Machine-learning estimates, not calculations

At the ML-predicted HSE06 hybrid DFT level, an Al_Si-Oᵢ pair in alpha-quartz SiO₂ (P3₂21) (remark: shallow levels aren't counted) shows a transition level above valence band (0/-1) of 2.78 eV.
According to ML-HSE06 hybrid DFT, a Na_In-Si_In pair in ZnGaInO₄ (P2/m) (an ordered alloy) (remark: shallow levels aren't counted) has a transition level above valence band (+1/0) of 0.45 eV.
According to ML-HSE06 hybrid DFT, a V_Al-Mnᵢ pair in theta-Al₂O₃ (remark: shallow levels aren't counted) has a transition level above valence band (0/-1) of 2.78 eV.
At the surrogate HSE06 hybrid DFT level, an In_Si-Ru_C pair in 4H-SiC (P6₃mc) (remark: shallow levels aren't counted) shows a transition level above valence band (+2/+1) of 1.3 eV.
At the ML-estimated HSE06 hybrid DFT level, Mo on Ga's site next to Se on N's site in wurtzite GaN (P63mc) (remark: shallow levels aren't counted) shows a transition level above valence band (+4/+3) of 0.24 eV.
At the estimated HSE06 hybrid DFT level, Ag on Zn's site next to Te on O's site in wurtzite ZnO (P63mc) (remark: shallow levels aren't counted) shows a transition level above valence band (+3/+1) of 0.36 eV.
According to ML-HSE06 hybrid DFT, a La_In-Se_O pair in c-In₂O₃ (remark: shallow levels aren't counted) has a transition level above valence band (+6/+4) of 0.5 eV.
At the surrogate HSE06 hybrid DFT level, Fe on Ga's site next to interstitial Li in zinc-blende GaAs (F-43m) (remark: shallow levels aren't counted) shows a transition level above valence band (+1/0) of 0.13 eV.
At the estimated HSE06 hybrid DFT level, a Sc_Zr-W_Zr pair in baddeleyite (ZrO₂) (remark: shallow levels aren't counted) shows a transition level above valence band (-1/-2) of 5 eV.
According to ML-predicted HSE06 hybrid DFT, a N_S-Te_S pair in 2H-MoS₂ (remark: shallow levels aren't counted) has a transition level above valence band (0/-1) of 0.27 eV.
According to ML-estimated HSE06 hybrid DFT, a Zr_Mg-Hᵢ pair in MgO (Fm3̄m) (remark: shallow levels aren't counted) has a transition level above valence band (+1/0) of 5.47 eV.
At the ML-HSE06 hybrid DFT level, a Ge_Ga-Nb_Ga pair in β-Ga₂O₃ (C2/m) (remark: shallow levels aren't counted) shows a transition level above valence band (+2/+1) of 3.26 eV.
According to ML-estimated HSE06 hybrid DFT, Be on Sn's site next to a vacancy of O in rutile SnO2 (P42/mnm) (remark: shallow levels aren't counted) has a transition level above valence band (+2/+1) of 0.41 eV.
At the ML-estimated HSE06 hybrid DFT level, an Al_Hf-I_O pair in monoclinic HfO₂ (P2₁/c) (remark: shallow levels aren't counted) shows a transition level above valence band (+4/+2) of 0.99 eV.
At the estimated HSE06 hybrid DFT level, a B_La-V_O pair in hexagonal La₂O₃ (remark: shallow levels aren't counted) shows a transition level above valence band (+4/+3) of 0.31 eV.
At the ML-predicted HSE06 hybrid DFT level, an I_N-Mo_Al pair in wurtzite AlN (P6₃mc) (remark: shallow levels aren't counted) shows a transition level above valence band (+3/+2) of 1.95 eV.